ML-r2SCAN with HSE06 band edges predicts that the CdTe(001)/ScNi2 interface (remark: this method failed a lab check) has an electron Schottky barrier of 0.3 eV.